At the ML-r2SCAN level, Mg1 O5 Zn4 (space group P3m1) shows a CBM effective mass of 0.250 m_e. At the ML-r2SCAN level, Ba3Cu2O5 (space group P2221) shows a CBM effective mass of 4.3 m_e. According to ML-r²SCAN+rVV10, C4H5N5O2 (space group P2_1/c) has a CBM effective mass of 7.2 m_e. At the ML-r²SCAN+U level, H2 O2 P1 Sb1 Sc4 (space group Pmn2_1) shows a CBM effective mass of 1.02 m_e.